{"formula": "orthorhombic ZnCdAs4", "sg": "F222", "xc": "ML-r²SCAN+rVV10", "remark": "without LO-TO splitting", "highest optical phonon frequency at Γ [1/cm]": 266}
{"formula": "Ba7MgO16", "sg": "Pnnm", "xc": "ML-PBE0", "remark": "without LO-TO splitting", "highest optical phonon frequency at Γ [1/cm]": 999}
{"formula": "orthorhombic TmErS3", "sg": "Immm", "xc": "ML-r²SCAN", "remark": "without LO-TO splitting", "highest optical phonon frequency at Γ [1/cm]": 332}
{"formula": "K2CaCl4", "sg": "I4/mmm", "xc": "ML-r²SCAN+rVV10", "remark": "without LO-TO splitting", "highest optical phonon frequency at Γ [1/cm]": 285}
{"formula": "cubic CdF2", "sg": "F-43m", "xc": "ML-r²SCAN", "remark": "without LO-TO splitting", "highest optical phonon frequency at Γ [1/cm]": 341}
{"formula": "tetragonal Bi2MgO4", "sg": "I-42d", "xc": "ML-r²SCAN0", "remark": "without LO-TO splitting", "highest optical phonon frequency at Γ [1/cm]": 656}
{"formula": "orthorhombic HfGdKO4", "sg": "Pbcm", "xc": "ML-r²SCAN", "remark": "without LO-TO splitting", "highest optical phonon frequency at Γ [1/cm]": 745}
{"formula": "monoclinic ScSiTe3", "sg": "P21/m", "xc": "ML-r²SCAN+rVV10", "remark": "without LO-TO splitting", "highest optical phonon frequency at Γ [1/cm]": 381}
{"formula": "cubic Al2Sr", "sg": "Fd-3m", "xc": "ML-r²SCAN", "remark": "without LO-TO splitting", "highest optical phonon frequency at Γ [1/cm]": 281}
{"formula": "orthorhombic PtSi3O8", "sg": "Immm", "xc": "ML-r²SCANh", "remark": "without LO-TO splitting", "highest optical phonon frequency at Γ [1/cm]": 930}
{"formula": "hexagonal Ho2Sc", "sg": "P63/mmc", "xc": "ML-r²SCAN", "remark": "without LO-TO splitting", "highest optical phonon frequency at Γ [1/cm]": 162}
{"formula": "NbWGe", "sg": "C2", "xc": "ML-r²SCAN", "remark": "without LO-TO splitting", "highest optical phonon frequency at Γ [1/cm]": 299}